Surrogate-model predictions

1. baddeleyite-type HfO2, complex of the Hf vacancy and Be in an interstitial position: surrogate HSE06 binding energy Eb for V_Hf^{-4} + Be_i^{+2} → (V_Hf–Be_i)^{-2} (> 0 is attractive) 4.56 eV
2. alpha-Al2O3 (R-3c), Fe on Al's site next to Li on Al's site: ML-estimated HSE06 binding energy Eb for Fe_Al^{+1} + Li_Al^{0} → (Fe_Al–Li_Al)^{+1} (> 0 is attractive) 0.81 eV